Surrogate-model predictions

Compound	Symmetry	System	Functional	Result
wurtzite GaN	-	Li_i interstitial beside a Li_i interstitial	ML-predicted HSE06	pair binding energy for a Fermi level at the conduction band's bottom -0.29 eV
bulk hexagonal BN	-	Br at a site normally held by N with Li substituting for B as its nearest neighbour	surrogate HSE06	fixed-charge binding energy for Br_N(+1) + Li_B(-2) → Br_N–Li_B(-1) 3.77 eV
monoclinic ZrO2	-	one Be atom in an interstitial position immediately neighbouring a single Na atom replacing Zr	ML-estimated HSE06	energy lowering upon pairing, Na_Zr(-1) + Be_i(+2) + h⁺ → Na_Zr–Be_i(+2) 1.11 eV
beta-Ga2O3	C2/m	single Fe atom replacing Ga immediately neighbouring Fe substituting for Ga	surrogate HSE06	E_B (neutral) 0.1 eV
α-quartz SiO2	-	nearest-neighbour configuration of Si on the O sublattice and As occupying one Si site	surrogate HSE06	binding energy (positive if they attract) (Fermi level at mid-gap) 3.3 eV
cuprite Cu2O	-	nearest-neighbour configuration of a single F interstitial and Si at a site normally held by O	ML-HSE06	energy released by the reaction Si_O(0) + F_i(+1) → Si_O–F_i(+1) 1.54 eV
theta-Al2O3	-	F on O's site next to La on Al's site	ML-HSE06	neutral-state association energy 0.97 eV
diamond cubic Si	Fd-3m	Te on Si's site next to interstitial vanadium (V, which isn't a vacancy)	surrogate HSE06 hybrid DFT	binding energy (positive if they attract) (between neutral defects) 0.98 eV
beta-Si3N4	-	first-neighbour pair formed by Ca at a site normally held by Si and P substituting for Si	ML-estimated HSE06	binding energy (positive if they attract) (between neutral defects) 4.8 eV
4H-SiC	-	Hf_C-Nb_Si pair	estimated HSE06	binding energy (positive if they attract) (Hf_C(+2) + Nb_Si(+1) → Hf_C–Nb_Si(+3)) 0.27 eV
InGaZnO4	P2/m	rhenium atom occupying a gallium site next to substitutional silicon on the zinc sublattice, an ordered alloy	ML-predicted HSE06	stabilization energy of the pair in Re_Ga(+3) + Si_Zn(+2) → Re_Ga–Si_Zn(+5) -1.61 eV
rutile SnO2	P42/mnm	C on O's site next to interstitial H	ML-estimated HSE06	charge-conserving binding energy for C_O(+2) + H_i(+1) → C_O–H_i(+3) -0.14 eV
zinc-blende GaP	F-43m	substitutional sodium on the gallium sublattice beside a calcium atom occupying a gallium site	ML-HSE06	Fermi-level-dependent binding energy at the valence band's top 0.46 eV
zinc-blende CdTe	F-43m	nearest-neighbour pair of La on the Cd sublattice and interstitial K	ML-estimated HSE06	equilibrium binding energy at the conduction band's bottom -0.24 eV
C	Fd-3m	nearest-neighbor pair of a Li interstitial and a N_C substitution	surrogate HSE06	reaction energy gain for N_C(-1) + Li_i(+1) → N_C–Li_i(0) 3.65 eV
wurtzite AlN	P63mc	first-neighbour pair formed by a single Si atom replacing Al and Cl substituting for N	estimated HSE06	Fermi-level-dependent binding energy at the valence band's top -1.43 eV
monoclinic HfO2	P21/c	Ca-on-Hf substitution and As substituting for Hf side by side	ML-HSE06	binding energy (positive if they attract) (As_Hf(-3) + Ca_Hf(-2) → As_Hf–Ca_Hf(-5)) -0.94 eV
2H-MoS2	P63/mmc	one Mg atom in place of a host Mo atom next to substitutional La on the Mo site	ML-predicted HSE06	neutral-state association energy 1.46 eV
B1 MgO	-	Cu_Mg-N_O pair	ML-HSE06	binding energy (positive if they attract) (Cu_Mg(0) + N_O(0) → Cu_Mg–N_O(0)) 0.74 eV
bulk 2H-WS2	-	Br_S substitution next to an extra, interstitial Li atom	surrogate HSE06	neutral-state association energy -0.53 eV
wurtzite ZnO	P63mc	C substituting for O immediately neighbouring N occupying one O site	ML-estimated HSE06	binding energy (Fermi level at the valence band's top) 1.63 eV
rhombohedral LaAlO3	-	Re atom occupying a La site beside Hf on the La site	ML-estimated HSE06	binding energy (attraction positive) for Hf_La(+1) + Re_La(0) → Hf_La–Re_La(+1) 0.32 eV
HfZrO4	Pc	complex of lanthanum substituting for hafnium and selenium substituting for oxygen, an ordered alloy	estimated HSE06	binding energy (attraction positive) for La_Hf(-1) + Se_O(+6) → La_Hf–Se_O(+5) 1.41 eV
anatase TiO2	-	Ge_Ti-V_Ti pair	ML-predicted HSE06	E_B (neutral) 0.33 eV